Estimated by a model fitted to DFT

surrogate r²SCAN+rVV10 gives Fm-3m TaN(100) on Pnnm CuSe2(101) a work of separation per unit area of 1.93 J m⁻².

surrogate r²SCAN+rVV10 gives HfMo2 (100) [Fd-3m] on top of titanium silicon carbide (0001) [P63/mmc] a work of separation per unit area of 5.13 J m⁻².

surrogate r²SCAN+rVV10 gives pentamolybdenum trisilicide (110) [I4/mcm] on top of copper(I) iodide (11-20) [P63mc] (remark: this method failed a lab check: work of separation) a work of separation per unit area of 1.51 J m⁻².

surrogate r²SCAN+rVV10 gives Pm-3m SmRh(110) on P-6m2 ZrTe(10-11) a work of separation per unit area of 2.43 J m⁻².